Values estimated by a neural network for real and hypothetical materials (not simulated directly):

[an ML model of the study of a defect (r2SCAN+rVV10, against HSE06's band edges)] InP (F-43m), Mg on In's site (remark: further charges may be stable): defect formation enthalpy at mid-gap EF under the growth conditions most favourable to the defect = 0.5 eV
[ML-HSE06] Si (Fd-3m), Si vacancy (remark: further charges may be stable): transition level ε(+/0) measured from the VBM = 0.3 eV
[ML-r²SCAN] a-ZrO₂ with an AuNb overlayer (remark: a learned potential made the glass; this method failed a lab check): effective metal work function = 4.2 eV
[ML-r2SCAN+rVV10] Pb(110)–1L Bi₂Se₃ interface: work per unit area to rigidly separate the interface = 0.5 J/m²